Machine-learning estimates, not calculations

surrogate HSE06 gives the 1NN complex of a single As atom replacing N with Ta at a site normally held by Si in Si2N2O (Cmc21) (remark: shallow levels aren't counted) a +2/+1 thermodynamic level below the CBM of 6.06 eV.

estimated HSE06 gives C in place of one Al atom paired with interstitial K in corundum (Al2O3) (remark: shallow levels aren't counted) a depth of the 0/-1 level below the CBM of 2.51 eV.

surrogate HSE06 gives Ag occupying one Zr site as a nearest neighbour of substitutional Cu on the Zr site in Hf0.5Zr0.5O2 in hafnia's polar orthorhombic form, with Hf and Zr in alternate (001) planes (remark: shallow levels aren't counted) a transition level below conduction band (-2/-3) of 3.82 eV.

ML-HSE06 gives the 1NN complex of Ge substituting for Al with an extra Ni atom between lattice sites in wurtzite AlN (remark: shallow levels aren't counted) an energy of the +2/+1 transition below the conduction band bottom of 3.81 eV.